Within ML-r2SCAN with HSE06's shift, amorphous tantalum germanium oxide (Ta₀.₆₆Ge₀.₃₄O₂.₃₃) (remark: a learned potential made the glass; this method failed a lab check) is found to have a predicted Tauc gap of 4.90 eV. amorphous Hf53Al18Ta18Zr11 oxide was studied in ML-r2SCAN with HSE06's shift (remark: a learned potential made the glass; this method failed a lab check), where its predicted Tauc gap equals 5.02 eV. amorphous Al48Zr26Hf15Si11 oxynitride with 46% N was studied in ML-r2SCAN with HSE06's shift (remark: a learned potential made the glass; this method failed a lab check), where its predicted Tauc gap equals 3.69 eV. amorphous BSiON (31.9 at.% B, 11.2 at.% Si, 30.2 at.% O and 26.7 at.% N) was studied in ML-r2SCAN with HSE06's shift (remark: a learned potential made the glass; this method failed a lab check), where its predicted Tauc gap equals 4.95 eV. Within ML-r2SCAN with HSE06's shift, amorphous Al74Hf12Zr9La5 oxide (remark: a learned potential made the glass; this method failed a lab check) is found to have a predicted Tauc gap of 5.82 eV. Within ML-r2SCAN with HSE06's shift, amorphous AlON (46.5 at.% Al, 20.9 at.% O and 32.6 at.% N) (remark: a learned potential made the glass; this method failed a lab check) is found to have a predicted Tauc gap of 4.00 eV. Within ML-r2SCAN with HSE06's shift, amorphous tantalum titanium scandium oxide (Ta₀.₆₉Ti₀.₂₆Sc₀.₀₅O₂.₃₂) (remark: a learned potential made the glass; this method failed a lab check) is found to have a predicted Tauc gap of 4.39 eV. amorphous Se-As-Te-Ge (25 at.% As, 20 at.% Te and 15 at.% Ge, balance Se) was studied in ML-r2SCAN with HSE06's shift (remark: a learned potential made the glass; this method failed a lab check), where its predicted Tauc gap equals 1.17 eV. amorphous Se-Te-Ge-As (29 at.% Te, 13 at.% Ge and 7 at.% As, balance Se) was studied in ML-r2SCAN with HSE06's shift (remark: a learned potential made the glass; this method failed a lab check), where its predicted Tauc gap equals 1.12 eV. Within ML-r2SCAN with HSE06's shift, amorphous Hf43Al31Zr15La11 oxynitride with 12% N (remark: a learned potential made the glass; this method failed a lab check) is found to have a predicted Tauc gap of 4.33 eV. Within ML-r2SCAN with HSE06's shift, amorphous S-Mg-Si (43 at.% Mg and 12 at.% Si, balance S) (remark: a learned potential made the glass; this method failed a lab check) is found to have a predicted Tauc gap of 3.17 eV. amorphous phosphorus aluminum tungsten silicon oxide (P₀.₄₅Al₀.₂₉W₀.₁₅Si₀.₁₁O₂.₂₃) was studied in ML-r2SCAN with HSE06's shift (remark: a learned potential made the glass; this method failed a lab check), where its predicted Tauc gap equals 4.70 eV. Within ML-r2SCAN with HSE06's shift, amorphous silicon phosphorus titanium oxide (Si₀.₄₆P₀.₄Ti₀.₁₄O₂.₂) (remark: a learned potential made the glass; this method failed a lab check) is found to have a predicted Tauc gap of 4.46 eV. amorphous lanthanum boron phosphorus oxide (La₀.₅₃B₀.₃₂P₀.₁₅O₁.₆₅) was studied in ML-r2SCAN with HSE06's shift (remark: a learned potential made the glass; this method failed a lab check), where its predicted Tauc gap equals 6.09 eV. Within ML-r2SCAN with HSE06's shift, amorphous Ta57Nb33Ni10 oxide (remark: a learned potential made the glass; this method failed a lab check) is found to have a predicted Tauc gap of 4.33 eV. Within ML-r2SCAN with HSE06's shift, amorphous La47Ga21Se32 (remark: a learned potential made the glass; this method failed a lab check) is found to have a predicted Tauc gap of 2.21 eV.